Predictions of a model fitted to DFT for materials that may not exist (not first-principles results):

formula	space group	method	estimated energy band gap [eV]
KPaSb2	R-3m, #166	ML-HSE06	1.38
PdMgF5	C2/c, #15	ML-HSE06	2.77
SrCd2Sb2	P-3m1, #164	ML-HSE06	0.68
Mn2IrO6	P321, #150	ML-HSE06	0.23
K4SeBr2	I-42d, #122	ML-G0W0 with spin-orbit coupling	4.42
SrZrNSeF	P4/nmm, #129	ML-HSE06	1.76
Rb2NiSeS	Imm2, #44	ML-HSE06	2.28
Na2Li2Cu6Mg2Sn4S13	I222, #23	ML-HSE06	2.04
cubic magnesium hexafluorozirconate	-	ML-HSE06	9.26
BiRhO3	C2/m, #12	ML-HSE06	1.74
Ag2SiSe3	P21/c, #14	ML-DD-r2SCANH with spin-orbit coupling	2.01
In5Fe2Hg3Se5I5	P-1, #2	ML-HSE06	1.61
C8H10S8O4Zn2	C2/c, #15	ML-HSE06	3.69
IrAl15Bi8P8	C2, #5	ML-HSE06	0.23
PB2	P-4m2, #115	ML-HSE06	1.89
Ti3In5Ge2Te8	P312	ML-HSE06	0.00
CaCd(OH)2F2	P21, #4	ML-HSE06+D3	4.88
ThScPt2InPb	P3m1	ML-HSE06	0.00
Ba2RhNbSe6	P21	ML-evGW0	1.01
Li2CeYF8	I-4	ML-HSE06	4.85
Li2InAgH6	P-3m1, #164	ML-HSE06	2.33
Zn5C2N6	C222	ML-HSE06	3.01
RbTl2ZnCl5	Pna21, #33	ML-HSE06	4.60
Sr2TeS	R-3m, #166	ML-G0W0 with spin-orbit coupling	3.07